Machine-learning estimates, not calculations

Crystal  Space group  Case  Method  Remark  Result
ZrO2  P21/c  Nb migration by the interstitial mechanism, monoclinic, charge +2  ML-r2SCAN  -  migration barrier 2.6 eV
4H-silicon carbide  -  interstitial vanadium next to an In dopant on a C site  estimated HSE06  shallow levels aren't counted  transition level above valence band (0/-1) 2.94 eV
monoclinic hafnium dioxide  -  Fe_Hf–Be_Hf pair  ML-estimated HSE06  -  binding energy (positive if they attract) (Be_Hf(0) + Fe_Hf(-1) → Be_Hf–Fe_Hf(-1)) 0.74 eV
α-Al2O3  R-3c  Hf on Al's site next to W on Al's site  surrogate HSE06  shallow levels aren't counted  transition level above valence band (+4/+3) 1.92 eV
aluminum nitride  -  Sn_Al–Na_Al pair  ML-predicted HSE06  -  binding energy (positive if they attract) (between neutral defects) 4.23 eV
alpha-quartz SiO2  P3221  Al on Si's site next to Br on O's site  surrogate HSE06  -  binding energy (positive if they attract) (Al_Si(+1) + Br_O(+1) → Al_Si–Br_O(+2)) 1.13 eV
rutile germanium oxide  -  Br diffusing interstitially, 1+ charge state  ML-r2SCAN  -  migration barrier 0.63 eV
h-boron nitride  P6₃/mmc  V_B–Ca_B pair  ML-predicted HSE06  -  binding energy (positive if they attract) (Ca_B(-1) + v_B(-2) → Ca_B–v_B(-3)) 1 eV
InGaZnO4  P2/m  Fe on Ga's site next to interstitial Ga, an ordered alloy  ML-HSE06  shallow levels aren't counted  transition level above valence band (+2/0) 2.87 eV
c-indium sesquioxide  -  Be_In–As_O pair  ML-HSE06  -  binding energy (positive if they attract) (As_O(+5) + Be_In(0) → As_O–Be_In(+5)) 3.3 eV
MgO  Fm-3m  Zn on Mg's site next to Zn on Mg's site  estimated HSE06  -  binding energy (positive if they attract) (between neutral defects) 0.1 eV